Surrogate-model predictions

Crystal & Symmetry & System & Theory & Result \\
\hline
4H-silicon carbide & - & complex formed by a vanadium-for-carbon substitution and a gold-for-silicon substitution & ML-predicted HSE06 & association energy (neutral pair from neutral constituents, isolated defects minus complex) 3.41 eV \\
β-Si3N4 & - & Br_N-Fe_i complex & estimated HSE06 & fixed-charge binding energy (q = +2) 0.34 eV \\
bulk 2H-MoS2 & - & Re on Mo's site next to Ti on Mo's site & estimated HSE06 & stabilization energy of the pair in Re_Mo(+1) + Ti_Mo(-2) → Re_Mo–Ti_Mo(-1) 0.84 eV \\
zinc-blende AlAs & F-43m & complex of Ga at an Al site and a vacancy on the Al site & surrogate HSE06 & binding energy with the Fermi level at the valence band's top 0.03 eV \\
cubic Sc2O3 & Ia-3 & complex of K substituting for Sc and substitutional Cd on the Sc site at nearest-neighbour separation & ML-estimated HSE06 & binding energy evaluated at the conduction band's bottom -0.32 eV \\
wurtzite GaN & P63mc & silver in place of one gallium atom paired with a hafnium atom occupying a gallium site & surrogate HSE06 & complex binding energy with E_F at the valence band's top 0.01 eV \\
α-quartz SiO2 & - & extra, interstitial K atom beside Zn on the Si site & ML-predicted HSE06 & pair binding energy (Zn_Si(0) + K_i(+1) → Zn_Si–K_i(+1)) 1.08 eV \\
m-HfO2 & - & In substituting for Hf immediately neighbouring substitutional I on the O site & surrogate HSE06 & fixed-charge binding energy for I_O(+3) + In_Hf(+1) → I_O–In_Hf(+4) 2.02 eV \\
In0.5Ga0.5As, with In and Ga in alternate (001) planes (the real alloy is mostly random) & - & S on As's site next to Ta on In's site & estimated HSE06 & binding energy (positive if they attract) (between neutral defects) 0.25 eV \\
sapphire (Al2O3) & - & hafnium replacing an aluminum atom next to an extra, interstitial sodium atom & ML-HSE06 & binding energy with the Fermi level at mid-gap -0.3 eV \\
Ge-I & - & indium on the germanium site next to silicon at a germanium site & ML-HSE06 & binding energy (positive if they attract) (In_Ge(-1) + Si_Ge(0) → In_Ge–Si_Ge(-1)) 0 eV \\
tetragonal SrTiO3 & I4/mcm & interstitial Cl next to interstitial F & ML-HSE06 & binding energy (positive if they attract) (Cl_i(-1) + F_i(-1) → Cl_i–F_i(-2)) 0.25 eV \\
β-Ga2O3 & - & complex of F at an O site and an O atom occupying a Ga site & ML-HSE06 & neutral complex dissociation energy 2.94 eV \\
HfZrO4 & Pc & F-on-O substitution in the first coordination shell of a single Re atom replacing Hf, an ordered alloy & ML-estimated HSE06 & binding energy (attraction positive) for F_O(+1) + Re_Hf(-3) → F_O–Re_Hf(-2) 0.7 eV \\
wurtzite ZnO & - & S-on-O substitution next to a single Be atom replacing Zn & ML-HSE06 & binding energy (positive if they attract) (between neutral defects) 0.25 eV \\
romarchite (SnO) & - & nearest-neighbor pair of a Co_i interstitial and substitutional N on the O sublattice & estimated HSE06 & binding energy of the pair in charge state +1 0.8 eV \\